ML-r²SCAN+U and HSE06 gives CoMnP2O7 (space group P1) a largest longitudinal e of 0.77 C/m².
ML-DFT (r2SCAN) predicts that LiBa3SbO6 (space group R-3c) has an electron polaron mass of 0.77 m_e.
ML-DFT (r2SCAN) gives Li15Au intermetallic (space group P4/nmm) a Debye temperature of 257 K.
ML-hybrid DFT (HSE06) predicts that C6H4AgF5 (space group P-1) has an estimated least direct gap of 4.97 eV.
ML-DFT (r2SCAN) predicts that strontium palladium zinc hydride (SrPd2ZnH) (space group P4/nmm) has a reflectance (633 nm) of 55.0 %.
ML-r²SCAN+rVV10 gives La2YScRh4 intermetallic (space group I41/amd) a mean interband ε2 from 800 to 2500 nm of 34.5.
ML-DFT (r2SCAN) gives Ag3TaPoSe2S (space group P-1) an elastic constant (C33) of 43 GPa.
ML-r²SCAN + SOC gives AgCaSbTe3 (space group P21/m) a conduction spin splitting coefficient α of 0.0000 eV Å.
ML-r²SCAN+rVV10 gives NiPdS2Cl2 (space group P2/m) a lead of parallel spins over the best other order of -12 meV per magnetic atom.
ML-DFT (r2SCAN) predicts that lanthanum bismuth scandium oxide (LaBi2ScO6) (space group R3) has a hole mass (in the ab plane) of 4.3 m_e.
ML-DFT (r2SCAN) predicts that La2AcPo3 (space group F-43m) has a density of 8.00 g/cm³.
ML-DFT (r2SCAN) predicts that Sn2Te4SO14 (space group P-1) has a distance to the next valence band of 0.039 eV.
ML-DFT (r2SCAN) gives ZrV4Ti5 intermetallic (space group R-3m) a resistivity times mean free path along worst axis of 26.4 ×10⁻¹⁶ Ω m².
ML-DFT (r2SCAN) gives Sr2YScO3F4 (space group P3m1) a strongest infrared line's intensity of 1825 km/mol.
ML-DFT (r2SCAN) predicts that CaTaZn (space group P63/mmc) has a universal anisotropy index of 0.74.
ML-r²SCAN+rVV10 predicts that C12H9Cl4N2O2 (space group P-1) has an estimated gap slope with log volume of 0.62 eV.
ML-r²SCAN+rVV10 gives P-1 In4Sn3O12(001)/P42/mnm SnO2(100) a shortest distance across of 1.97 Å.
ML-r²SCAN+rVV10 gives Y4AsSe3 (space group Pm-3m) a states at Fermi level of 0.408 per eV per atom.
ML-DFT (r2SCAN) predicts that La2RhPt3Zn2 (space group P3m1) has an interband ε2 (0.5 eV) of 75.
ML-DFT (r2SCAN) predicts that Ba2Au7Sc12 intermetallic (space group P-3) has a lowest plasmon of 11.6 eV.
ML-DFT (r2SCAN) gives NbVCo intermetallic (space group Imma) a permittivity at 633 nm (ε2) of 34.2.
ML-DFT (r2SCAN) gives Ca2Ir2NiGa3 intermetallic (space group Cm) a resistivity times mean free path of 18.0 ×10⁻¹⁶ Ω m².
ML-DFT (r2SCAN) gives calcium iron selenide (CaFe2Se4) (space group I4/m) an elastic constant (C66) of 10.9 GPa.
ML-DFT (r2SCAN) predicts that Tb2Pd3Zn intermetallic (space group Pmm2) has an interband ε2 (1.5 eV) of 18.6.